Neither calculated nor measured, every value below is a machine-learned model's estimate of what the named method would find. Some random noise has been added.

Q: What is the ML-HSE06 hybrid DFT E<sub>bind</sub> (positive if bound) for neutral defects for a gold–silicon defect pair (Au<sub>i</sub>–Si<sub>C</sub>) in cubic diamond (C)? A: -0.4 eV.
In ML-HSE06 hybrid DFT, the binding energy of the complex (neutral pair from neutral constituents, > 0 is attractive) associated with the O self-interstitial complexed with a Zr interstitial defect in rutile germanium oxide (P4_2/mnm) is 4.2 eV.
Going by ML-HSE06 hybrid DFT, the binding energy Eb for neutral pair from neutral constituents (positive if bound) for Si on Sb's site next to interstitial Cl in zinc-blende GaSb (F-43m) should be 0.89 eV.
The value we adopt for the ML-HSE06 hybrid DFT binding energy of the complex (neutral pair from neutral constituents, isolated defects minus complex) of the complex formed by an oxygen vacancy and a chromium interstitial defect in α-quartz GeO2 (#152) is 2.6 eV.
In the case of the 1NN complex of Zr on the Mo sublattice with an adsorbed Mn atom in 1L-MoS2, the pairing energy (isolated neutral defects minus neutral pair, positive if bound) from ML-HSE06 hybrid DFT is about 2.8 eV.
With ML-HSE06 hybrid DFT, the complex binding energy for neutral pair from neutral constituents (isolated defects minus complex) for the As-Mn pair (AsN–MnB) in boron nitride (F-43m, cubic) is about 0.6 eV.
Turning to a Hfᵢ-V(Ga) pair in zinc-blende gallium phosphide, the ML-HSE06 hybrid DFT Eb (neutral pair from neutral constituents, isolated defects minus complex) amounts to about 5.66 eV.
The predicted binding energy (positive if they attract) (between neutral defects) for a vacancy of Se next to interstitial Pt in 2H-WSe2 (P63/mmc), using ML-HSE06 hybrid DFT, is 2.8 eV.
